Learned estimates of DFT results for possibly hypothetical materials (not simulated directly).

ML-r2SCAN run on tetragonal TaFeLaSrSiN₃ in P4/nmm, no. 129 finished: shear modulus μ = 68 GPa
ML-r2SCAN run on monoclinic NbCoSr₂O₆ in C2/m, no. 12, at 300 K finished: lattice contribution to thermal conductivity in the isotopically pure limit = 5.2 W/mK
ML-r2SCAN+rVV10 run on amorphous Si83Al9Ti5B3 oxide (remark: a learned potential made the glass) finished: elastic modulus = 65 GPa
ML-r2SCAN run on monoclinic Zr₇N₁₀ in C2/m, no. 12, neutral N monovacancy (V(N)), N-rich finished: formation energy E_f = 0.85 eV
ML-r2SCAN with HSE06 band edges run on monoclinic Ti₅BaO₁₁ in P2₁/c, no. 14, O monovacancy (V(O)), in the growth that favours it most (remark: further charges may be stable) finished: defect formation energy with EF halfway between the VBM and CBM = -1.62 eV
an ML model of a learned potential run on amorphous Si51Sr34Y15 oxide finished: mass density ρm = 3.60 g/cc
ML-r2SCAN run on triclinic Al₂Zn₃In₇ in P1̄, no. 2 finished: free-carrier plasma frequency = 7.02 eV
ML-r2SCAN+rVV10 run on single-layer HfS₂/Td-WTe₂ interface finished: unrelaxed work of separation W_sep = 0.25 J m⁻²
ML-PBEsol run on cubic Cr₇Co in Fm3̄m, no. 225 finished: room-temperature resistivity = 28.5 μΩ-cm
an ML model of a dielectric-dependent hybrid+SOC run on SrSn₀.₅Ti₀.₅O₃/Ca₀.₅Pb₀.₅HfO₃ heterojunction, strained to Y₀.₅Bi₀.₅ScO₃ (001) (remark: this method failed a lab check) finished: ΔEv (SrSn₀.₅Ti₀.₅O₃ relative to Ca₀.₅Pb₀.₅HfO₃) = -1.38 eV
ML-HSE06+SOC run on In₀.₅Ga₀.₅P/InP heterojunction, strained to GaAs (001) (remark: this method failed a lab check) finished: ΔEv (In₀.₅Ga₀.₅P relative to InP) = -0.18 eV
ML-r2SCAN+rVV10 run on tetragonal Mg₂Rb₃Br₅Cl₂ in I4/mmm, no. 139 finished: effective hole mass = 3.07 m₀
ML-r2SCAN+rVV10 run on a-P₀.₃₉Ta₀.₃₂Hf₀.₁₆Sc₀.₁₃O₂.₂₉ (remark: a learned potential made the glass) finished: material density = 5.25 g/cc
ML-r2SCAN+rVV10 run on amorphous hafnium zirconium oxide (Hf₀.₈₉Zr₀.₁₁O₂) (remark: a learned potential made the glass) finished: elastic modulus = 151 GPa
ML-r2SCAN run on half-Heusler SnNiTh finished: static relative permittivity = 30.9
ML-r2SCAN+rVV10 run on triclinic C₁₄H₂₂O₈P₂Ru₂ in P1̄, no. 2 finished: predicted band gap Eg = 3.39 eV